| Compound | Symmetry | Case | Theory | Remark | Result |
|---|---|---|---|---|---|
| Tb3ONTe2 | C2/m | oxygen-site vacancy, in the growth that favours it most | ML-r2SCAN with HSE06 band edges | further charges may be stable | E_form (E_F at midgap) -0.2 eV |
| germanium selenide | Pm-3m | - | ML-r²SCAN | - | ΔE_f 0.1 eV/atom |
| Bi4Eu3S9 | Pnma | - | ML-r2SCAN+rVV10 | - | bulk modulus 49 GPa |
| Cs2InSb2 | Pnma | - | ML-r2SCAN and r2SCAN+rVV10 | - | high-frequency dielectric constant ε_∞ 7.1 |